Estimates for ideal, clean interfaces

Q: What does ML-estimated r2SCAN+rVV10 give for a film of cubic lanthanum antimonide (100) on tetragonal zirconium monosulfide (001)?
A: The ideal work of separation is 0.62 J/m².

Q: What does ML-estimated r2SCAN+rVV10 give for a film of body-centered tetragonal indium(101) on cubic ruthenium monosilicide (100) (remark: this method failed a lab check: work of separation)?
A: The ideal work of separation is 2.23 J/m².

Task: estimate the ML-estimated r2SCAN+rVV10 result for a film of trigonal discandium carbide (01-11) on cubic tantalum carbide (100).
Answer: ideal work of separation 3.39 J/m²

Task: estimate the ML-estimated r2SCAN+rVV10 result for Pnma NiGe(101) on Fddd RuAl2(101) (remark: this method failed a lab check: work of separation).
Answer: ideal work of separation 3.22 J/m²

Q: What does ML-estimated r2SCAN+rVV10 give for P63/mmc Ru2B3(10-12) on Fm-3m Pb(111)?
A: The ideal work of separation is 2.2 J/m².

Q: What does ML-estimated r2SCAN+rVV10 give for Fm-3m InTe(110) on I4/mmm TiH2(101)?
A: The ideal work of separation is 1 J/m².

Q: What does ML-estimated r2SCAN+rVV10 give for a film of cubic yttrium monoselenide (100) on cubic strontium titanate (100) (remark: this method failed a lab check: work of separation)?
A: The ideal work of separation is 2.53 J/m².

Task: estimate the ML-estimated r2SCAN+rVV10 result for a film of hexagonal carbon(0001) on tetragonal molybdenum dioxide (001).
Answer: ideal work of separation 0.54 J/m²

Task: estimate the ML-estimated r2SCAN+rVV10 result for P63/mcm Nb5N6(10-10) on Pm-3m HoMg(100).
Answer: ideal work of separation 4.28 J/m²

Q: What does ML-estimated r2SCAN+rVV10 give for a film of cubic cadmium telluride (110) on hexagonal BaAgSb(10-12)?
A: The ideal work of separation is 0.87 J/m².

Q: What does ML-estimated r2SCAN+rVV10 give for a film of tetragonal Nb5Se4(110) on hexagonal tungsten diselenide (0001) (remark: this method failed a lab check: work of separation)?
A: The ideal work of separation is 0.29 J/m².

Task: estimate the ML-estimated r2SCAN+rVV10 result for a film of cubic strontium oxide (100) on vacancy-ordered double perovskite cesium zirconium chloride (100).
Answer: ideal work of separation 0.22 J/m²

Task: estimate the ML-estimated r2SCAN+rVV10 result for a film of rhombohedral nickel carbide (11-23) on fcc gold(100).
Answer: ideal work of separation 3.02 J/m²

Q: What does ML-estimated r2SCAN+rVV10 give for a film of hexagonal aluminum nitride (11-20) on monoclinic titanium trisulfide (001)?
A: The ideal work of separation is 0.43 J/m².

Task: estimate the ML-estimated r2SCAN+rVV10 result for a film of tetragonal Y2BiO2(001) on monoclinic Pd7Se2(001).
Answer: ideal work of separation 3.22 J/m²

Q: What does ML-estimated r2SCAN+rVV10 give for Fd-3m LaPt2(110) on Pm-3m HoRh(110)?
A: The ideal work of separation is 2.8 J/m².

Q: What does ML-estimated r2SCAN+rVV10 give for a film of cubic ScPt(110) on AlB2-type yttrium disilicide (10-11)?
A: The ideal work of separation is 2.14 J/m².

Q: What does ML-estimated r2SCAN+rVV10 give for a film of hexagonal ruthenium(0001) on cubic vanadium dihydride (111)?
A: The ideal work of separation is 3.65 J/m².

Task: estimate the ML-estimated r2SCAN+rVV10 result for a film of hexagonal Zr5Si3(0001) on cubic potassium oxide (111) (remark: this method failed a lab check: work of separation).
Answer: ideal work of separation 1.97 J/m²

Task: estimate the ML-estimated r2SCAN+rVV10 result for a film of cubic titanium carbide (100) on orthorhombic RuGa2(111) (remark: this method failed a lab check: work of separation).
Answer: ideal work of separation 2.03 J/m²

Q: What does ML-estimated r2SCAN+rVV10 give for a film of cubic Pd3Sn(110) on bcc niobium(100)?
A: The ideal work of separation is 4.15 J/m².

Q: What does ML-estimated r2SCAN+rVV10 give for a film of tetragonal dinickel boride (110) on rhombohedral barium hexafluorosilicate (11-20) (remark: this method failed a lab check: work of separation)?
A: The ideal work of separation is 0.52 J/m².

Q: What does ML-estimated r2SCAN+rVV10 give for Pm-3n V3Si(100) on P63/mmc Co(10-11)?
A: The ideal work of separation is 4.54 J/m².

Task: estimate the ML-estimated r2SCAN+rVV10 result for P63/mmc AuSn(10-10) on P63/mcm Zr5Al3C(10-10).
Answer: ideal work of separation 2.86 J/m²

Task: estimate the ML-estimated r2SCAN+rVV10 result for a film of fcc gold(100) on cubic LaMg(100).
Answer: ideal work of separation 3.13 J/m²

Q: What does ML-estimated r2SCAN+rVV10 give for P63/mcm Sc5Ge3(0001) on Pm-3m LaSn3(111)?
A: The ideal work of separation is 1.81 J/m².

Task: estimate the ML-estimated r2SCAN+rVV10 result for a film of hexagonal tantalum disilicide (0001) on B2 PrMg(111).
Answer: ideal work of separation 2.65 J/m²

Task: estimate the ML-estimated r2SCAN+rVV10 result for a film of CaFe2O4-type strontium indate (100) on cubic potassium hexachloroplatinate (111).
Answer: ideal work of separation 0.76 J/m²

Q: What does ML-estimated r2SCAN+rVV10 give for a film of orthorhombic ditungsten carbide (010) on trigonal zirconium ditelluride (0001)?
A: The ideal work of separation is 1.67 J/m².

Q: What does ML-estimated r2SCAN+rVV10 give for a film of hexagonal beryllium(10-10) on rhombohedral calcium cyanamide (01-12) (remark: this method failed a lab check: work of separation)?
A: The ideal work of separation is 1.16 J/m².

Q: What does ML-estimated r2SCAN+rVV10 give for I4/mmm ZrH2(101) on P42/mnm GeO2(110) (remark: this method failed a lab check: work of separation)?
A: The ideal work of separation is 2.01 J/m².

Q: What does ML-estimated r2SCAN+rVV10 give for a film of cubic rubidium hydride (110) on hexagonal potassium bismuthide (10-10)?
A: The ideal work of separation is 0.34 J/m².